Sn(SO₃)₂ (stannic sulfite) in P3̄m1, No. 164 by ML-HSE06 hybrid DFT => estimated electronic band gap 4.00 eV
AlₓGa₁₋ₓAs (x = 0.75)/AlAs₁₋ₓPₓ (x = 0.125) heterojunction on Al₀.₃₁₂₅Ga₀.₆₈₇₅As(001) by ML-HSE06 + SOC (remark: this method failed a lab check) => barrier height for holes going from Al₀.₇₅Ga₀.₂₅As to AlAs₀.₈₇₅P₀.₁₂₅ 0.20 eV
Al₂₁CrB₅₈ in Cmmm, No. 65 by ML-r2SCAN meta-GGA => estimated electronic band gap 0.00 eV
W in the Al matrix (T = 650 K) by ML-r2SCAN meta-GGA => free energy of grain boundary segregation -0.35 eV
Sc2W3O12 in Pbcn, Mg on Sc's site by ML-DD-RSH-CAM (remark: further charges may be stable) => (−1/0) acceptor level above the valence band 2.40 eV
R3̄c AlF₃ (101̄4) covered by I222 Ag₂BaSnS₄ (001), lattice match 2 by ML-r2SCAN+rVV10 with HSE06 band edges => barrier height for holes going from Ag₂BaSnS₄ to AlF₃ 6.67 eV
Lu₂BeC₂ in I4/mmm, No. 139 by ML-r2SCAN meta-GGA => elastic shear modulus 70 GPa
largely disordered Al₃Pt/ZrO₂ by ML-r2SCAN meta-GGA (remark: a learned potential made the glass; this method failed a lab check) => effective workfunction Φ_eff 3.60 eV
CsTa₆B₉C₅(010) in Cmmm, No. 65 by ML-r2SCAN meta-GGA => workfunction 1.42 eV
Ag₈Pb₄Sc₃MoF₂₈ in Pm, No. 6 by ML-r2SCAN meta-GGA => formation energy from the elements -2.55 eV/atom
Sn (100)/GeO₂ (100) (rutile structure) by ML-r2SCAN+rVV10 (remark: this method failed a lab check) => work of separation 0.41 J/m2
Ni₄Au₂Si₇(010) in C2/m, No. 12 by ML-r2SCAN meta-GGA => specific surface energy 1.47 J/m2